Machine-learning estimates, not calculations

hexagonal NiAs(10-10)/orthorhombic BeSiN2(010) interface | ML-estimated r2SCAN+rVV10 (remark: this method failed a lab check: work of separation) | work of interfacial separation: 1.26 J/m²
cubic Nb3Te(111)/trigonal CaI2(0001) interface | ML-estimated r2SCAN+rVV10 (remark: this method failed a lab check: work of separation) | work of interfacial separation: 0.56 J/m²
Pt3Sn(111)/orthorhombic perovskite-type LaScO3(001) stack | ML-estimated r2SCAN+rVV10 (remark: this method failed a lab check: a work of adhesion's change between two substrates) | work of separation (WoS): 1.26 J/m²
hexagonal ScB2(10-11)/cubic GaN(110) interface | ML-estimated r2SCAN+rVV10 (remark: this method failed a lab check: work of separation) | work of interfacial separation: 2.82 J/m²